Estimates for ideal, clean interfaces

- PdGe(011) (Pnma) on YB₄(100) (P4/mbm): ML-r2SCAN+rVV10 work of separation 2.21 J/m²
- Mo₃Si(100) (Pm3̄n) on Cu₆Sn₅(001) (C2/c): ML-r2SCAN+rVV10 work of separation 3.19 J/m²
- Im-3m Na(100) on P-6m2 NbN(10-10): ML-r2SCAN+rVV10 work of separation 1.25 J/m²
- PdHg(101) (P4/mmm) on YNi₂(111) (Fd3̄m): ML-r2SCAN+rVV10 work of separation 2.8 J/m²
- Fm-3m Co2MnGe(100) on R-3m Ba3V2O8(01-12): ML-r2SCAN+rVV10 (remark: this method failed a lab check: work of separation) work of separation 1.17 J/m²
- CoPt(100) (P4/mmm) on CdBr₂(0001) (P6₃mc): ML-r2SCAN+rVV10 (remark: this method failed a lab check: work of separation) work of separation 0.56 J/m²
- ZrB₁₂(110) (Fm3̄m) on Nb₃Sn(110) (Pm3̄n): ML-r2SCAN+rVV10 work of separation 6.29 J/m²
- P63/mmc C(0001) on Pm-3m RbCaF3(100): ML-r2SCAN+rVV10 (remark: this method failed a lab check: work of separation) work of separation 0.21 J/m²